Surrogate-model predictions

The V(O)-K(i) complex in monoclinic ordered Hf0.5Zr0.5O2 (space group Pc) (atomically ordered alloy) was studied in ML-estimated hybrid DFT (HSE06), where its binding energy (positive if they attract) (v_O(-1) + K_i(+1) → v_O–K_i(0)) equals 0.92 eV.

The C(Y)-Cu(Y) complex in cubic Y2O3 (space group Ia-3) was studied in estimated hybrid DFT (HSE06), where its binding energy (positive if they attract) (C_Y(-3) + Cu_Y(-2) → C_Y–Cu_Y(-5)) equals -0.59 eV.

The F(i)-N(i) complex in α-Al2O3 was studied in estimated hybrid DFT (HSE06), where its binding energy (positive if they attract) (F_i(0) + N_i(+2) → F_i–N_i(+2)) equals 1.41 eV.

The Ga(Sn)-Be(i) complex in rutile SnO2 was studied in ML-hybrid DFT (HSE06), where its binding energy (positive if they attract) (Fermi level at mid-gap) equals 1.41 eV.